Estimated by a model fitted to DFT

* 4H-SiC, Sn–Sn complex (Sn(C)–Sn(Si)): ML-estimated HSE (remark: shallow levels aren't counted) transition level above valence band (+1/0) 0.92 eV
* wurtzite BeO (space group P63mc), interstitial N next to interstitial Na: ML-estimated HSE (remark: shallow levels aren't counted) transition level above valence band (+3/+2) 0.6 eV
* zinc-blende ZnS (space group F4̄3m), Ag–Li complex (Ag(Zn)–Liᵢ): estimated HSE (remark: shallow levels aren't counted) transition level above valence band (+1/0) 0.15 eV
* tetragonal SrTiO₃, Zr–K complex (Zr(Sr)–Kᵢ): estimated HSE (remark: shallow levels aren't counted) transition level above valence band (+3/+2) 3.22 eV
* diamond cubic Si (space group Fd-3m), H on Si's site next to interstitial Mn: ML-predicted HSE (remark: shallow levels aren't counted) transition level above valence band (0/-1) 0.99 eV
* hexagonal BN, Mg–Nb complex (Mg(B)–Nb(B)): estimated HSE (remark: shallow levels aren't counted) transition level above valence band (+2/+1) 0.57 eV
* wurtzite GaN, Cd–Sr complex (Cd(Ga)–Sr(Ga)): surrogate HSE (remark: shallow levels aren't counted) transition level above valence band (0/-1) 0.62 eV
* β-Si₃N₄ (space group P6₃/m), vacancy–K complex (V(N)–Kᵢ): ML-predicted HSE (remark: shallow levels aren't counted) transition level above valence band (+2/+1) 1.91 eV
* zinc-blende GaAs (space group F4̄3m), Ag–O complex (Ag(Ga)–Oᵢ): ML-predicted HSE (remark: shallow levels aren't counted) transition level above valence band (-1/-2) 0.68 eV
* 2H-WSe₂, Cu interstitial adjacent to the vanadium interstitial: surrogate HSE (remark: shallow levels aren't counted) transition level above valence band (+2/+1) 0.85 eV
* monoclinic HfO2 (space group P21/c), I on O's site next to Mo on Hf's site: ML-HSE (remark: shallow levels aren't counted) transition level above valence band (+3/+2) 2.29 eV
* alpha-quartz SiO₂ (space group P3₂21), C–Te complex (C(Si)–Te(O)): ML-HSE (remark: shallow levels aren't counted) transition level above valence band (+1/0) 2.16 eV
* periclase (MgO), K–vacancy complex (K(Mg)–V(O)): ML-predicted HSE (remark: shallow levels aren't counted) transition level above valence band (+1/0) 3.38 eV
* C (space group Fd-3m), W on C's site next to interstitial Cl: ML-estimated HSE (remark: shallow levels aren't counted) transition level above valence band (+3/+2) 0.58 eV
* α-CaF₂, substitutional Si on the Ca site adjacent to the vanadium interstitial: ML-estimated HSE (remark: shallow levels aren't counted) transition level above valence band (+3/+1) 5.7 eV
* ordered Hf₀.₅Zr₀.₅O₂ (space group Pc), Al–P complex (Al(Zr)–P(Zr)), an ordered alloy: ML-HSE (remark: shallow levels aren't counted) transition level above valence band (0/-2) 4.5 eV